Estimates for ideal, clean interfaces

body-centered cubic Mo (110) covered by tetragonal Ta3B2 (110)
functional: surrogate r2SCAN+rVV10
ideal work of separation (W_sep): 6.83 J/m2

H-phase Ti2AlN (0001) covered by hexagonal TaS2 (0001)
functional: surrogate r2SCAN+rVV10
ideal work of separation (W_sep): 3.26 J/m2

B1 NaI (100) covered by cubic NbRuSb (100)
functional: surrogate r2SCAN+rVV10
ideal work of separation (W_sep): 0.89 J/m2

P21/c MoO2(10-1) on I4/mcm Mo5Ge3(110)
functional: surrogate r2SCAN+rVV10
ideal work of separation (W_sep): 2.57 J/m2

t-ZrO2 (001) covered by hexagonal WB2 (0001)
functional: surrogate r2SCAN+rVV10
remark: this method failed a lab check: work of separation
ideal work of separation (W_sep): 2.45 J/m2

cubic YZn (110) covered by α-W (100)
functional: surrogate r2SCAN+rVV10
ideal work of separation (W_sep): 3.84 J/m2

In(101) on NiSi(111) (MnP structure)
functional: surrogate r2SCAN+rVV10
remark: this method has passed no lab check, and failed one on pairs that react
separation work: 1.81 J/m2

Ni (001) on top of Ti2N (110) (anti-rutile type)
functional: surrogate r2SCAN+rVV10
remark: this method has passed no lab check, and failed one on pairs that react
separation work: 4.22 J/m2

trigonal CaI2 (0001) covered by trigonal Pd3P2S8 (0001)
functional: surrogate r2SCAN+rVV10
ideal work of separation (W_sep): 0.11 J/m2

P63mc Ru7B3(10-10) on R-3c MgCO3(10-14)
functional: surrogate r2SCAN+rVV10
remark: this method failed a lab check: work of separation
ideal work of separation (W_sep): 0.97 J/m2

Fm-3m KI(100) on Fm-3m LiCl(100)
functional: surrogate r2SCAN+rVV10
ideal work of separation (W_sep): 0.23 J/m2

Rh (001) on top of MgB-ended MgB2 (10−14) (aluminium diboride type)
functional: surrogate r2SCAN+rVV10
remark: this method has passed no lab check, and failed one on pairs that react
separation work: 4.09 J/m2

cubic CsPbBr3 (110) covered by half-Heusler ZrCoBi (110)
functional: surrogate r2SCAN+rVV10
ideal work of separation (W_sep): 0.99 J/m2

cubic TiIr3 (110) covered by tetragonal MnIr (110)
functional: surrogate r2SCAN+rVV10
ideal work of separation (W_sep): 5.16 J/m2

P6222 TaGe2(10-10) on R-3c Ni3C(01-12)
functional: surrogate r2SCAN+rVV10
ideal work of separation (W_sep): 4.03 J/m2

I-42m Ag2ZnSnS4(001) on P21/m HfSe3(001)
functional: surrogate r2SCAN+rVV10
ideal work of separation (W_sep): 0.37 J/m2

tetragonal Ga2AsP (100) [zincblende (110)] covered by ilmenite-type CaSnO3 (10-14)
functional: surrogate r2SCAN+rVV10
ideal work of separation (W_sep): 1.27 J/m2

Cmcm ZrGe2(010) on Fm-3m Li2Te(111)
functional: surrogate r2SCAN+rVV10
remark: this method failed a lab check: work of separation
ideal work of separation (W_sep): 0.84 J/m2

sodalite-type Ca4Al6O13 (100) covered by tetragonal MoSi2 (001)
functional: surrogate r2SCAN+rVV10
remark: this method failed a lab check: work of separation
ideal work of separation (W_sep): 0.98 J/m2

Pb (111) on top of NaF (001) (rock salt type)
functional: surrogate r2SCAN+rVV10
remark: this method failed a lab check: a work of adhesion's change between two substrates
separation work: 0.24 J/m2

cubic CoAl (100) covered by hexagonal YCu5 (10-10)
functional: surrogate r2SCAN+rVV10
ideal work of separation (W_sep): 4.13 J/m2

hexagonal Co (10-10) covered by tetragonal VNi3 (112)
functional: surrogate r2SCAN+rVV10
ideal work of separation (W_sep): 4.56 J/m2

Cu (001) on top of Ga2O3 (11−20) (corundum structure)
functional: surrogate r2SCAN+rVV10
remark: this method failed a lab check: a work of adhesion's change between two substrates
separation work: 1.47 J/m2

B2 TlCl (100) covered by orthorhombic Pd3Te2 (010)
functional: surrogate r2SCAN+rVV10
remark: this method failed a lab check: work of separation
ideal work of separation (W_sep): 0.69 J/m2